According to ML-r²SCAN+rVV10, In24MoAs7Te24 [Cm] has a predicted Eg of 0.21 eV.
According to ML-r²SCAN, crystalline Mo3Pt deposited on a-SiO2 (remark: a learned potential made the glass) has an unrelaxed interfacial separation energy per unit area of 1.56 J m⁻².
According to ML-PBEsol, Y3Sc21Mn8N32 [Cm] has a bulk resistivity at room temperature of 105 μΩ-cm.
At the ML-r²SCAN level, lithium copper zirconium telluride (Li2CuZrTe4) [P2/m] shows a predicted Eg of 0.00 eV.
At the ML-r²SCAN level, a neutral Ag vacancy in Ag3V [I4/mcm] (Ag-rich) shows a formation enthalpy of 0.90 eV.
According to ML-LDA, chromium iridium carbide (Cr2Ir2C) [R-3m] has a bulk modulus B of 361 GPa.
At the ML-r²SCAN level, a-(Al2O3)0.361(SiO2)0.585(TiO2)0.054 (remark: a learned potential made the glass) shows a ΔE_form of -3.02 eV/atom.
At the ML model of the study of adsorption in HSE06+D4 (starting from r²SCAN's structures) level, the (0001) surface plane of indium zirconium nitride (InZr3N2) [P63/mmc] shows an E_ads of CO (HSE06+D4) of -3.33 eV.
At the ML-r²SCAN level, the (010) surface plane of CdSnH3N3 [Imm2] shows a γ_surf of 0.49 J m⁻².
At the ML-r²SCAN level, nickel chromium sulfide (NiCr3S6) [R-3] shows a ħω_p of 1.57 eV.
At the ML-HSE06 level, potassium perchlorate (KClO4) [I41/a] shows an ε∞ of 2.16.
According to ML-HSE06, magnesium zinc bromide (MgZnBr4) [P21/c] has a predicted Eg of 4.84 eV.